{"formula": "Fr3AmCl6", "sg": "C2/m", "xc": "ML-DFT-HSE06", "predicted lowest direct bandgap [eV]": 3.17}
{"formula": "lithium magnesium zirconium oxide Li2MgZrO4", "sg": "Imm2", "xc": "ML-r2SCAN+rVV10", "predicted lowest direct bandgap [eV]": 4.18}
{"formula": "manganese rhenium oxide Mn2ReO4", "sg": "Cm", "xc": "ML-r2SCAN+U", "predicted lowest direct bandgap [eV]": 0.94}
{"formula": "LiGa3P2Te2", "sg": "P-4m2", "xc": "ML-DFT-r2SCAN", "predicted lowest direct bandgap [eV]": 1.11}
{"formula": "pseudo-hollandite TlCr5S8", "xc": "ML-DFT-HSE06", "predicted lowest direct bandgap [eV]": 2.06}
{"formula": "Mg2AlO2(AcO3)", "sg": "Pbam", "xc": "ML-DFT-HSE06", "predicted lowest direct bandgap [eV]": 5.61}
{"formula": "C14H12N2O4", "sg": "P-1", "xc": "ML-DFT-HSE06", "predicted lowest direct bandgap [eV]": 3.69}
{"formula": "Ca7In2S10", "sg": "P1", "xc": "ML-DFT-r2SCAN", "predicted lowest direct bandgap [eV]": 2.62}
{"formula": "NaLaSrTeO6", "sg": "Pc", "xc": "ML-HSEsol", "predicted lowest direct bandgap [eV]": 5.48}
{"formula": "K6Rb3Li3Te4Se2", "sg": "Ibam", "xc": "ML-r2SCAN+rVV10", "predicted lowest direct bandgap [eV]": 2.58}
{"formula": "La2OCl3", "sg": "C2/m", "xc": "ML-r2SCAN+rVV10", "predicted lowest direct bandgap [eV]": 1.13}
{"formula": "C13H13F2ClN2", "sg": "P-1", "xc": "ML-DFT-HSE06", "predicted lowest direct bandgap [eV]": 4.30}
{"formula": "chromium molybdenum oxide CrMoO6", "sg": "R3", "xc": "ML-DFT-HSE06", "predicted lowest direct bandgap [eV]": 3.23}
{"formula": "EuBr3O9", "sg": "P2_1/c", "xc": "ML-DFT-r2SCAN", "predicted lowest direct bandgap [eV]": 0.37}
{"formula": "francium aluminum sulfide FrAlS2", "sg": "C2/c", "xc": "ML-DFT-HSE06", "predicted lowest direct bandgap [eV]": 4.48}
{"formula": "magnesium beryllium cadmium sulfide Mg3Be3Cd2S8", "sg": "P6_3mc", "xc": "ML-DFT-HSE06", "predicted lowest direct bandgap [eV]": 3.70}
{"formula": "magnesium gallium nitride Mg3GaN3", "sg": "P2_1/c", "xc": "ML-DFT-r2SCAN", "predicted lowest direct bandgap [eV]": 2.31}
{"formula": "Mn3GeOF8", "sg": "Cmcm", "xc": "ML-DFT-HSE06", "predicted lowest direct bandgap [eV]": 3.86}
{"formula": "strontium yttrium sulfide SrY2S4", "sg": "Pnma", "xc": "ML-DFT-r2SCAN", "predicted lowest direct bandgap [eV]": 2.21}
{"formula": "SbPO4", "sg": "I41/amd", "xc": "ML-DFT-r2SCAN", "predicted lowest direct bandgap [eV]": 4.46}
{"formula": "RbMoO2F3", "sg": "Imma", "xc": "ML-DFT-HSE06", "predicted lowest direct bandgap [eV]": 5.22}
{"formula": "SeF2", "sg": "P-1", "xc": "ML-DFT-HSE06", "predicted lowest direct bandgap [eV]": 2.93}
{"formula": "S(PO4)2", "sg": "P-3m1", "xc": "ML-DFT-HSE06", "predicted lowest direct bandgap [eV]": 5.46}
{"formula": "K3Tl2I5", "sg": "R-3m", "xc": "ML-r2SCAN+rVV10", "predicted lowest direct bandgap [eV]": 3.68}